{"formula": "Co4N (tetracobalt nitride)", "sg": "Fm-3m", "xc": "ML-r2SCAN meta-GGA", "E_f [eV per atom]": 0.1}
{"formula": "Mg4TiCr2Ag2Ir3", "sg": "P3m1", "xc": "ML-r2SCAN meta-GGA", "E_f [eV per atom]": -0.3}
{"formula": "Sr2Ag2TeSF2", "sg": "P2_1/c", "xc": "ML-r2SCAN+rVV10", "E_f [eV per atom]": -2.2}
{"formula": "Sr2CuSiI", "sg": "P6_3/mmc", "xc": "ML-r2SCAN+rVV10", "E_f [eV per atom]": -0.9}